Rough figures, taken from calculations and perturbed at random.

The approximate PBE0 prediction for the binding energy (positive if they attract) (Ga_Hf(-1) + Ta_Hf(0) → Ga_Hf–Ta_Hf(-1)) of Ta replacing Hf adjacent to Ga replacing Hf (Ta_Hf–Ga_Hf) in Hf1 O4 Zr1 (Pc, long-range-ordered alloy) is -0.35 eV.
Evaluating the binding energy (positive if they attract) (B_Be(+1) + v_Be(0) → B_Be–v_Be(+1)) for a Be monovacancy adjacent to B replacing Be (V_Be–B_Be) in wurtzite BeO with approximate PBE0 gives about 0.33 eV.
Question: For a film of orthorhombic Ba2ZnAs2(010) on monoclinic ScNbO4(11-1), what is the work of separation in approximate r2SCAN+rVV10? Answer: 1.1 J/m².
Going by approximate HSE, the segregation energy (from the interior of Si) for substitutional Ga on Ge or Si sites at the Si0.5Ge0.5/Si(111) interface (1.95×10¹⁴ cm⁻²) (remark: the alloy is an ordered stand-in) should be -0.3 eV.
This section concerns Gd3Si5 deposited on InP(110) (remark: this method failed a lab check: a barrier's change between two contacts on one III–V crystal; this method failed a lab check: a barrier's change between two nitrides or other such compounds on Si or Ge; 4f levels left out), whose hole barrier in approximate r2SCAN with HSE06 band edges is about 1.81 eV.
Modelling the boron dopant replacing silicon at site 1 of atomic plane 3 (coordinated by 4 Si) at the interface between silicon and amorphous Ti0.50Si0.50, sample 21 with approximate r2SCAN (VASP, relaxed, k points: 6), one finds that the shift of the electron barrier is 0.54 eV.
With approximate HSE, the metastable transition level below conduction band (-1/-2) for an Y monovacancy adjacent to Ca replacing Y (V_Y–Ca_Y) in cubic Y2O3 (remark: the host may rearrange around Ca_Y–v_Y(-1)) is about 3.66 eV.
Modelling a substitutional Mg atom adjacent to a substitutional Be atom (Mg_C–Be_C) in C (Fd-3m) with approximate HSE, one finds that the binding energy (positive if they attract) (Fermi level at the valence band's top) is about 5.84 eV.
The approximate r2SCAN+rVV10 with HSE06 band edges hole barrier for 1L GaTe supported on In(101) (remark: this method failed a lab check: a barrier's change between two contacts, against spectra) is about 2.42 eV.
Evaluating the binding energy (positive if they attract) (Fermi level at mid-gap) for the F interstitial adjacent to Mg replacing In (F_i–Mg_In) in cubic In2O3 (remark: Mg_In–F_i can rearrange into a lower defect; F_i can rearrange into a lower defect) with approximate HSE gives 0.09 eV.
For PtSSe on WSeS (remark: this method failed a lab check: barrier for holes), the approximate r2SCAN+rVV10 with HSE06 band edges hole barrier from the lower sheet into the upper is 0.01 eV.
The approximate r²SCAN prediction for the migration barrier (in all three dimensions) of vacancy-mediated P diffusion on the N sublattice in zinc-blende BN (F-43m, q = +1) is 7.17 eV.
